Sr5Ge3Mo2P10 in P-1, #2
functional: ML-r2SCAN and r2SCAN+rVV10
low-frequency dielectric constant: 19

ZnMg2P2 in P-3m1
functional: ML-r2SCAN and r2SCAN+rVV10
low-frequency dielectric constant: 23

Mg2CaO4 in Fd-3m, #227
functional: ML-r2SCAN
low-frequency dielectric constant: 8

GeMn(BS3)2 in R-3, #148
functional: ML-r2SCAN+U and HSE06
low-frequency dielectric constant: 13

AgAuGaAlTe4 in I-4, #82
functional: ML-r2SCAN
low-frequency dielectric constant: 14

FeSO4 in C2/c
functional: ML-r2SCAN and HSE06
low-frequency dielectric constant: 7

ZnLa2F8 in C2/m, #12
functional: ML-r2SCAN
low-frequency dielectric constant: 12

Li2GdIO6 in R-3
functional: ML-HSE06
low-frequency dielectric constant: 14

Na2Ca2(TiO3)3 in Amm2, #38
functional: ML-r2SCAN
low-frequency dielectric constant: 54

pyrochlore gadolinium zirconate
functional: ML-r2SCAN and HSE06
low-frequency dielectric constant: 40

SrZnAl2S5 in I4/mcm, #140
functional: ML-r2SCAN
low-frequency dielectric constant: 11

AgTlCr4S8 in F-43m, #216
functional: ML-r2SCAN and PBEsol+U
low-frequency dielectric constant: 15

K3Li3I4Br2 in Cmcm, #63
functional: ML-r2SCAN and r2SCAN+rVV10
low-frequency dielectric constant: 7

Ba3In2O5Cl2 in P-42m
functional: ML-r2SCAN
low-frequency dielectric constant: 18

Ge2NbO6 in P21/c
functional: ML-r2SCAN
low-frequency dielectric constant: 15

CaCu2(BO3)2 in I-42m, #121
functional: ML-r2SCAN and HSE06
low-frequency dielectric constant: 7

silicon diarsenide (SiAs2) in Pnma, #62
functional: ML-r2SCAN and r2SCAN+rVV10
low-frequency dielectric constant: 11

CuCrTiO4 in P21, #4
functional: ML-r2SCAN+U and HSE06
low-frequency dielectric constant: 20

GaFe4P12O36 in Cmcm
functional: ML-r2SCAN+U and HSE06
low-frequency dielectric constant: 7

ordered Mg0.125Zn0.875O in Cm, #8
functional: ML-r2SCAN
low-frequency dielectric constant: 8

Be6RuN5 in Cmcm, #63
functional: ML-r2SCAN and HSE06
low-frequency dielectric constant: 15

SrHfV4O13 in Pbam, #55
functional: ML-r2SCAN
low-frequency dielectric constant: 13

Li2PuO4 in Pnma, #62
functional: ML-r2SCAN+U, with HSE06's ε∞
low-frequency dielectric constant: 15

lanthanum oxychloride (LaOCl) in P4/nmm, #129
functional: ML-r2SCAN
low-frequency dielectric constant: 15

CsLaSe2 in R-3m
functional: ML-r2SCAN and r2SCAN+rVV10
low-frequency dielectric constant: 12

Na2GeS3 in P-1, #2
functional: ML-r2SCAN and r2SCAN+rVV10
low-frequency dielectric constant: 8

KYSe2 in Cccm, #66
functional: ML-r2SCAN and r2SCAN+rVV10
low-frequency dielectric constant: 11

thorium triselenide (ThSe3) in P21/m, #11
functional: ML-r2SCAN and r2SCAN+rVV10
low-frequency dielectric constant: 11

AgGaAl4S8 in P-42m, #111
functional: ML-r2SCAN
low-frequency dielectric constant: 7

MgSi2B6 in R3m, #160
functional: ML-r2SCAN
low-frequency dielectric constant: 15

Na3Sn2BrF6 in R-3c, #167
functional: ML-r2SCAN
low-frequency dielectric constant: 10

LaMg3N3 in Pc, #7
functional: ML-r2SCAN
low-frequency dielectric constant: 24